Approximate values from a learned model for materials that may not exist (not calculations).

ML-r²SCAN+U gives La2CeIn3Sn3Cl18 in I222 an E_f of -1.8 eV atom⁻¹.